These notes report only estimates from a machine-learned model of what the named methods would give, not calculations or measurements. Some random noise has been added.

Modelling the nearest-neighbour configuration of one Mo atom in an interstitial position and an interstitial C atom in Ge (Fd-3m) with ML-predicted HSE06, one finds that the pair stabilization energy (energy saved by combining two neutral defects into a neutral complex) is 1.99 eV.
Estimated pair binding energy (energy of the isolated neutral defects minus that of the neutral pair) for an interstitial Zn atom directly beside the Nb interstitial in Ge (Fd-3m) (ML-predicted HSE06): 1.2 eV.
Method: ML-predicted HSE06; property: trapping energy (energy released when the neutral cluster binds one more neutral interstitial); structure: the O interstitial attached to a vacancy decorated with one P on adjacent substitutional sites in Si; value: about 2.4 eV.
The ML-predicted HSE06 number for the binding energy (separated minus paired, all defects neutral) of interstitial vanadium in the first coordination shell of the Pt_i defect in Si (Fd-3m) is 1.2 eV.
The short answer is that the ML-predicted HSE06 defect binding energy (pair and separate parts all uncharged, positive means bound) for H occupying one Si site immediately neighbouring a single P atom replacing Ge in SiGe is about 1.48 eV.
ML-predicted HSE06 pairwise binding energy for a single Hf atom replacing Ge and B on a host lattice site in adjacent positions in the Ge lattice (remark: all defects neutral): 0.4 eV.
The ML-predicted HSE06 data give the neutral-pair binding energy (positive when the pair is more stable than its separate neutral parts) for germanium with Te at a site normally held by Ge sitting right next to interstitial Nb as 0.9 eV.
For reference, the ML-predicted HSE06 defect-defect binding energy for substitutional N on the Ge site directly beside one Nb atom in place of a host Si atom in SiGe (F-43m) (remark: all defects neutral) is 2.7 eV.
At the ML-predicted HSE06 level, the complex binding energy (sum of the two neutral formation energies minus that of the neutral pair) for the nearest-neighbour configuration of an extra Ni atom between lattice sites and substitutional Sb in germanium is 0.29 eV.
The ML-predicted HSE06 association energy (energy released on pairing, with all species neutral) for the first-neighbour pair formed by a single Cu atom replacing Ge and a single Se atom replacing Si in SiGe, ordered as zinc blende (the real alloy is random) is 2.00 eV.
